All results below come from a machine-learned surrogate that estimates what the named method would give; none is a calculation or measurement. Some random noise has been added.

What does ML-r2SCAN give for the dopant segregation energy (best interface site relative to the semiconductor interior, negative if the interface is preferred) of the ZrGe/Si(111) heterointerface hosting one S atom in an interstitial position (remark: an idealized interface)? -2.17 eV.
If ML-HSE06 is used for one F atom in an interstitial position held at a cluster of three N substituted next to a vacancy in Ge (Fd-3m), the resulting sequential binding energy (energy with which the preformed neutral cluster holds one further neutral interstitial) is 2.1 eV.
In ML-HSE06, the trapping energy (energy released when the neutral cluster binds one more neutral interstitial) associated with the complex formed when a single C interstitial joins the dopant-decorated vacancy CV in silicon is about 4.96 eV.
If ML-HSE06 is used for Li at an interstitial site with one Te atom in place of a host Ge atom as its nearest neighbour in germanium (remark: all defects neutral), the resulting pair binding energy is 0.3 eV.
Next is CuAl2 (relaxed from COD 9012196) on Si(001) with Cl at an interstitial site at the interface (remark: an idealized interface), where ML-r2SCAN puts the dopant segregation energy (positive if the dopant prefers the semiconductor interior to every interface site) at about -4.3 eV.
What does ML-HSE06 give for the pair binding strength (energy by which the neutral pair lies below its separate neutral constituents) of substitutional Ga on the Ge site next to the Mo-on-Ge substitution in germanium? 0.2 eV.
The segregation energy that ML-r2SCAN assigns to an extra Hf atom between lattice sites at the interface of Si(001) with an overlayer of Cu (remark: an idealized interface) is -2.5 eV.
At the ML-r2SCAN level, the interface segregation energy (referenced to the dopant inside the semiconductor, negative if the best interface site attracts it) for interstitial Co at the Si(001) face beneath a layer of alpha-FeSi2 (remark: an idealized interface) is -2.6 eV.
In this work, the neutral complex binding energy for a pair of adjacent defects in wurtzite GaN comprising the Al_i defect and Ti at a site normally held by Ga at the ML-HSE06 level is 0.8 eV.
What does ML-r2SCAN give for the segregation energy (dopant energy at the best interface site minus that inside the semiconductor) of the Al-on-Ge substitution at the interface between NiSi2 (fluorite type) and Ge(001) (remark: an idealized interface)? about -0.7 eV.
Going by ML-r2SCAN, the segregation energy per dopant atom for an interface between CoSi (FeSi type) and Ge(111) containing a single Sb atom replacing Ge (remark: an idealized interface) should be -1.1 eV.
For a system consisting of a complex of Be substituting for Te and the S_Mo substitutional defect at nearest-neighbour separation in monolayer MoTe2, the ML-HSE06 neutral binding energy (referenced to the two isolated neutral defects, positive if pairing is favoured) is 1.7 eV.
For the CoSi2/Si(110) interface with interstitial Mn (remark: an idealized interface), the segregation energy (best interface site versus semiconductor bulk, negative values favour pile-up) at the ML-r2SCAN level of theory is -2.8 eV.
The value we adopt for the ML-r2SCAN film-substrate work of separation (including relaxation, with the impurity remaining on the surface where it is more stable) of Pt(001)/rutile-type IrO2(110) with B at 2/3 monolayer coverage between film and substrate (remark: not checked against measurements) is 2.7 J/m2.
Based on ML-HSE06, the neutral complex binding energy for the Ag_Hf substitutional defect immediately neighbouring the Fe_i defect in HfO2 (Pca21) is estimated at 5.7 eV.
With ML-HSE06, the pair binding energy (energy of the isolated neutral defects minus that of the neutral pair) for the Ba-on-Ga substitution and the Sc_i defect on neighbouring sites in β-Ga2O3 is 4.2 eV.
Using ML-r2SCAN+rVV10, we find that the relaxed interfacial work of separation for the Cd(0001)/rhenium diboride-type ReB2(10-10) interface after the addition of 4.6 N atoms per square nanometre (remark: this method has passed no lab check, and failed one on pairs that react) is 1.7 J/m2.
Next is interstitial Nb at the plane of contact between Ga (α-gallium) and Si(111) (remark: an idealized interface), where ML-r2SCAN puts the segregation energy (final minus initial energy as the dopant leaves the semiconductor interior for the best interface site) at -2.2 eV.
